Predictions of a model fitted to DFT (not calculations).

When YInO3 (space group #167) is calculated with ML-r2SCAN+rVV10 and r2SCAN, the electron polaron binding energy is 113 meV.
When Ba2CuPoO6 (space group #139) is calculated with ML-HSE06 hybrid DFT, the estimated lowest direct bandgap is 1.2 eV.